{"formula": "Nb2Se3/AlGaN2(0001) Schottky contact", "xc": "ML-DFT (r2SCAN)", "interfacial energy σ [J/m²]": 1.40}
{"formula": "ZrI2Br", "sg": "#12", "case": "vacant Br site, in the growth environment that most promotes this defect", "xc": "ML-r2SCAN with HSE06 band edges", "remark": "further charges may be stable", "midgap formation energy [eV]": 1.28}